Calculated results with some random noise added

Task: estimate the approximate hybrid DFT (HSE06) result for the F_O-Al_Ge complex in α-quartz GeO2.
Answer: binding energy (positive if they attract) (Al_Ge(0) + F_O(+1) → Al_Ge–F_O(+1)) 0.48 eV